Surrogate-model predictions

ML-HSE06 run on baddeleyite-type HfO2, In substituting for Hf adjacent to a single K interstitial (remark: shallow levels aren't counted) finished: 0/-2 ionization level above the VBM = 5.55 eV
surrogate HSE06 run on InGaZnO4 (space group P2/m), F replacing an O atom next to Fe substituting for Zn, an ordered alloy (remark: shallow levels aren't counted) finished: +2/+1 thermodynamic level (from VBM) = 1.56 eV
ML-HSE06 run on alpha-quartz SiO2 (space group P3221), substitutional Br on the O sublattice next to a Cr atom at an interstitial site (remark: shallow levels aren't counted) finished: thermodynamic 0/-1 level above the valence band = 6.04 eV
ML-predicted HSE06 run on diamond-cubic Ge, Cl atom at an interstitial site beside a C interstitial (remark: shallow levels aren't counted) finished: location of ε(0/-1) above the valence band edge = 0.58 eV